# Learned estimates of DFT results for known or invented materials (not simulated directly)

ML-r²SCAN+rVV10 run on tetragonal SrHfZn4GeTe9 [P-4m2] finished: effective mass of electrons = 0.34 m0
ML-r²SCAN+rVV10 run on tetragonal BaFe2Te4 [I422] finished: effective mass of electrons = 1.21 m0
ML-r²SCAN+rVV10 run on rhombohedral Zn3InGaS6 [R3] finished: effective mass of electrons = 0.239 m0
ML-r²SCAN+rVV10 run on triclinic C12H22N4O10 [P-1] finished: effective mass of electrons = 9.5 m0
ML-r²SCAN+rVV10 run on C5H3NI2 [Fmm2] finished: effective mass of electrons = 3.2 m0
ML-r²SCAN run on cubic AuSbF6 [Fm-3m] finished: effective mass of electrons = 0.51 m0
ML-r²SCAN+rVV10 run on tetragonal KIn2Br3 [I4/mmm] finished: effective mass of electrons = 0.39 m0
ML-r²SCAN+rVV10 run on monoclinic Tl2SrPbCl6 [P21/c] finished: effective mass of electrons = 0.83 m0
ML-r²SCAN+rVV10 run on AgMn2PaCl8 [P-1] finished: effective mass of electrons = 10.2 m0
ML-r²SCAN run on cubic RaSrBaTeO6 [F-43m] finished: effective mass of electrons = 0.41 m0
ML-r²SCAN+rVV10 run on trigonal ZnGeSe2 [P3m1] finished: effective mass of electrons = 0.29 m0
ML-r²SCAN run on CaSc2S4 [Cmcm] finished: effective mass of electrons = 0.64 m0
ML-r²SCAN+rVV10 run on triclinic C10H9Br2NbO3 [P-1] finished: effective mass of electrons = 9.9 m0
ML-r²SCAN+U+rVV10 run on tetragonal MnFeH3Cl [P42/m] finished: effective mass of electrons = 2.27 m0
ML-r²SCAN+rVV10 run on monoclinic K6Na4Th5Se15 [C2/m] finished: effective mass of electrons = 1.34 m0
ML-r²SCAN+rVV10 run on orthorhombic FrCuPaS3 [Cmcm] finished: effective mass of electrons = 5.8 m0
ML-r²SCAN+U run on monoclinic CuMn2AlO6 [C2/m] finished: effective mass of electrons = 2.41 m0
ML-r²SCAN run on orthorhombic BaCuScSe3 [Cmcm] finished: effective mass of electrons = 0.69 m0
ML-r²SCAN+rVV10 run on monoclinic C19H16ClNO3 [P21] finished: effective mass of electrons = 8.6 m0
ML-r²SCAN+rVV10 run on orthorhombic BaAg2GeS4 [I222] finished: effective mass of electrons = 0.30 m0
ML-r²SCAN+rVV10 run on triclinic C8H6FN3O2 [P-1] finished: effective mass of electrons = 6.2 m0
ML-r²SCAN+rVV10 run on hexagonal Mg3(BO3)F3 [P63/m] finished: effective mass of electrons = 0.53 m0
ML-r²SCAN+U run on tetragonal RbU2Mn4O11F3 [P4/mmm] finished: effective mass of electrons = 2.40 m0
ML-r²SCAN+rVV10 run on triclinic ScVWO7 [P-1] finished: effective mass of electrons = 3.1 m0